Estimates, from a fitted model

compound | ML-estimated formation enthalpy [eV/atom]
Al₀.₄₆Co₂.₅₄O₄: -1.65
MgB₆O₁₀: -2.79
Mg₂₃La₆: -0.13
PtBe₂O₄ [R-3, no. 148]: -2.03
Sc₅Te₃: -1.08
Fe₂SmClO₃: -2.28
Zn0.11Mn2.89O4: -2.04
TbBrO: -3.27
LuNdTe₃O₉: -2.18
silver hydride: 0.19
Cd₅CrO₈ [P2₁/c, no. 14]: -1.45
Ba₁.₆₈₉₅Sr₀.₀₃₄₅H₂.₄₄₇Cl [P-3m1, no. 164]: -1.31
Au₇Ir₃: 0.20
Pb₂HgSe₂O₉: -0.99
MoBi₆O₁₁: -1.40
AuAl: -0.41